Values estimated by a neural network for possibly hypothetical materials (not calculations).

Task: estimate the ML-r²SCAN+rVV10 result for trigonal Ti8H10MnO12 (P3c1, no. 158) (remark: without LO-TO splitting).
Answer: top zone-centre optical mode 2165 1/cm

Task: estimate the ML-DFT (r2SCAN) result for triclinic Li6Sc3CuOsO11 (P-1, no. 2) (remark: without LO-TO splitting).
Answer: top zone-centre optical mode 692 1/cm

Task: estimate the ML-r²SCAN+U result for tetragonal Sr10CuRu4O20 (I4/m, no. 87) (remark: without LO-TO splitting).
Answer: top zone-centre optical mode 739 1/cm

Q: What does ML-DFT (r2SCAN) give for orthorhombic Li2ZrBi2O6 (Pnma, no. 62) (remark: without LO-TO splitting)?
A: The top zone-centre optical mode is 694 1/cm.

Task: estimate the ML-r²SCAN+rVV10 result for orthorhombic BaSr3Mg3Zn9Co4 (Amm2, no. 38) (remark: without LO-TO splitting).
Answer: top zone-centre optical mode 284 1/cm

Q: What does ML-r²SCAN+U+rVV10 give for triclinic MnSb2F8 (P-1, no. 2) (remark: without LO-TO splitting)?
A: The top zone-centre optical mode is 553 1/cm.

Q: What does ML-DFT (r2SCAN) give for monoclinic Si3BP5 (Cm, no. 8) (remark: without LO-TO splitting)?
A: The top zone-centre optical mode is 690 1/cm.

Task: estimate the ML-r²SCAN+U result for monoclinic Bi2CoSnO6 (P21/c, no. 14) (remark: without LO-TO splitting).
Answer: top zone-centre optical mode 609 1/cm

Q: What does ML-DFT (r2SCAN) give for trigonal BaZn2As2O8 (P-3, no. 147) (remark: without LO-TO splitting)?
A: The top zone-centre optical mode is 944 1/cm.

Q: What does ML-r²SCAN+rVV10 give for cubic Ba4Mo3Se7 (Fm-3m, no. 225) (remark: without LO-TO splitting)?
A: The top zone-centre optical mode is 270 1/cm.

Q: What does ML-r²SCAN+rVV10 give for AlGa3I12O36 (Pna21) (remark: without LO-TO splitting)?
A: The top zone-centre optical mode is 884 1/cm.

Task: estimate the ML-r²SCAN+U result for monoclinic AgCr(SO4)2 (C2/m, no. 12) (remark: without LO-TO splitting).
Answer: top zone-centre optical mode 1281 1/cm

Q: What does ML-DFT (r2SCAN) give for CPd (P4/mmm) (remark: without LO-TO splitting)?
A: The top zone-centre optical mode is 903 1/cm.

Q: What does ML-hybrid DFT (HSE06) give for tetragonal BeTe2 (P-421m, no. 113) (remark: without LO-TO splitting)?
A: The top zone-centre optical mode is 484 1/cm.

Task: estimate the ML-DFT (r2SCAN) result for CoGeO3 (R-3) (remark: without LO-TO splitting).
Answer: top zone-centre optical mode 692 1/cm

Q: What does ML-DFT (r2SCAN) give for trigonal Sr3CaV2Si3 (P-3m1, no. 164) (remark: without LO-TO splitting)?
A: The top zone-centre optical mode is 335 1/cm.

Task: estimate the ML-r²SCAN+rVV10 result for tetragonal Na2PuBr6 (P4/ncc, no. 130) (remark: without LO-TO splitting).
Answer: top zone-centre optical mode 215 1/cm

Q: What does ML-DFT (r2SCAN) give for monoclinic MgTlCuF4 (Cm, no. 8) (remark: without LO-TO splitting)?
A: The top zone-centre optical mode is 492 1/cm.

Task: estimate the ML-r²SCAN+U result for orthorhombic CuSc4O7 (Cmcm, no. 63) (remark: without LO-TO splitting).
Answer: top zone-centre optical mode 695 1/cm

Task: estimate the ML-DFT (r2SCAN) result for monoclinic Cu2CdSnTeS3 (Cm, no. 8) (remark: without LO-TO splitting).
Answer: top zone-centre optical mode 321 1/cm

Q: What does ML-r²SCAN+rVV10 give for BaMnSe2 (P21/c) (remark: without LO-TO splitting)?
A: The top zone-centre optical mode is 238 1/cm.

Task: estimate the ML-r²SCAN+rVV10 result for orthorhombic C11H21AlO6 (Cmmm, no. 65) (remark: without LO-TO splitting).
Answer: top zone-centre optical mode 3263 1/cm

Q: What does ML-DFT (r2SCAN) give for tetragonal Li2CuO2 (I4/mmm, no. 139) (remark: without LO-TO splitting)?
A: The top zone-centre optical mode is 643 1/cm.

Task: estimate the ML-r²SCANh result for Y3LiO6 (P2/m) (remark: without LO-TO splitting).
Answer: top zone-centre optical mode 851 1/cm